Neural-network predictions for possibly hypothetical materials (not first-principles results).

When Mn3Co12GeSe16 (C2221) is calculated with ML-r2SCAN+rVV10, the elastic constant (C12) is 32 GPa.